ML estimates for known or invented materials (not calculations)

When Sc2AlN3 in Cmme (at 300 K) is calculated with ML-r2SCAN, the four phonon percent of heat carrying phonons scattering is 5.27.
We ran ML-r2SCAN on Mg10Al6Bi6Sb5 in P-1 and found that its states at Fermi level with spin-orbit coupling is 0.177 per eV per atom.
We ran ML-r2SCAN on a neutral O vacancy in CaAl9HfO15(BO3) in P63/m and found that its change of the net moment by a vacancy is -0.002 μB.
When TiCoAg2 in I4/mmm is calculated with ML-r2SCAN, the interband ε2 (1.5 eV) is 29.6.